Surrogate-model predictions

Calculations on the Mo interstitial, q = +3 in zinc-blende BAs with surrogate HSE06 yield a kinetic barrier to long-range diffusion of 2.46 eV.
With ML-r2SCAN, we obtain for interstitial S in charge state 0 in CdTe in F-43m (zinc-blende) a migration enthalpy of 0.57 eV.
With ML-HSE06, we obtain for the +2 state of interstitial Sr atoms in Al2O3 in R-3c (corundum) a long-range migration barrier of 2.97 eV.
With ML-predicted r2SCAN, we obtain for Ti atom at an interstitial site in charge state +1 in HfO2 in P21/c (monoclinic) a migration barrier of 2.77 eV.